Machine-learning estimates for possibly hypothetical materials (not calculations).

Calculations on a nitrogen-for-oxygen substitution in gallium sesquioxide [C2/m] with ML-DFT-HSE06 (remark: further charges may be stable) yield a donor level (+/0) above E_v of 1.45 eV.

Calculations on the (101) surface of NaRh3O6 [Pnma] with ML-RPBE yield an E_ads(H) from RPBE of -1.20 eV.

With ML-DD-RSH-CAM, we obtain for a lithium-for-zinc substitution in Zn2Si2SbAs3 [C2] (remark: further charges may be stable) an acceptor level (0/−) above E_v of 0.00 eV.

With ML-DFT-r2SCAN, we obtain for the (21-1) surface of ZrSiSb2 [Pm] a WF of 4.47 eV.

With ML-r²SCAN with hybrid band edges, we obtain for the Si0.8Ga0.2O1.9/WS2 monolayer interface (remark: a learned potential made the glass; this method failed a lab check) a conduction-edge offset (Si0.8Ga0.2O1.9 relative to WS2) of 1.81 eV.

With ML-DFT-r2SCAN, we obtain for amorphous Al41Si30La29 oxide (remark: a learned potential made the glass) an estimated band gap including tail states of 4.34 eV.

Calculations on Co5Sc2B4 [Fmmm] with ML-DFT-r2SCAN yield a compression modulus of 210 GPa.

With ML-DFT-r2SCAN, we obtain for Au6V9Zr3N8 [P3] an estimated energy gap of 0.00 eV.

Calculations on glassy Ge0.07Si0.18Te0.75 with ML-DFT-HSE06 (remark: a learned potential made the glass) yield an estimated energy gap excluding band tails of 1.49 eV.

Calculations on RbSi3SnSb [C2/c] with ML-DFT-r2SCAN yield a κ_L (avg., isotopically pure, 300 K, r2SCAN-BTE) of 2.33 W/m-K.

With ML-DFT-r2SCAN, we obtain for SrTh2CuAs3Te [C2] (temperature: 300) a κ_L (avg., isotopically pure, 300 K, r2SCAN-BTE) of 1.69 W/m-K.

With ML-r²SCAN+rVV10, we obtain for silver fluosilicate [C2/m] a m_e* of 0.58 m_0.

Calculations on a copper antisite on the vanadium site in VCuSbSe3 [P212121] with ML-r²SCAN with HSE06 band edges (remark: further charges may be stable) yield an acceptor level (0/−) above E_v of 0.43 eV.

With ML-RPBE, we obtain for the (001) surface of Eu2Pd7U [C2/m] an E_ads(S) from RPBE of -1.62 eV.

With ML-RPBE, we obtain for the (103) surface of Mn3FeSiB4 [Immm] an E_ads(O) from RPBE of -0.70 eV.

Calculations on the (111) surface of PtMgIn2O6 [P21/c] with ML-r²SCAN+U yield an E_surf of 1.55 J/m².

With ML-DFT-r2SCAN, we obtain for lead metastannate [Imma] a high-frequency dielectric constant ε_∞ of 5.64.

Calculations on wurtzite-derived Zn2PN3(100) on wurtz-stannite Cu2CdSiS4(110) with ML-r²SCAN+rVV10 with HSE06 band edges yield a VBO (Zn2PN3 relative to Cu2CdSiS4) of -0.65 eV.

With an ML model of the study of adsorption in HSE06+D4 (starting from r²SCAN+rVV10's structures), we obtain for the (230) surface of Zn3MgTe4 [Pmn21] a ΔE_O* (HSE06+D4) of 1.30 eV.

With ML-DFT-r2SCAN, we obtain for Tm3YS4F4 [Pnma] a static dielectric constant ε_0 of 15.6.

With ML-r²SCAN+rVV10, we obtain for rhombohedral Sb(0001)/C40 TaGe2(10-10) (remark: this method failed a lab check) an interface separation energy of 1.37 J/m².

With ML-DFT-r2SCAN, we obtain for the (001) surface of Zn5TeS4 [I-4m2] (from the bulk band edges) an ionization potential of 5.30 eV.

With ML-DFT-r2SCAN, we obtain for a neutral vacancy on the rhodium sublattice in SnRh3Fe2 [Cmmm] (μ_Rh at the Rh-rich limit) an E_form of 1.14 eV.

With ML-DFT-r2SCAN, we obtain for MgZn7O16 [P-31c] a valence-band hole effective mass of 2.17 m_0.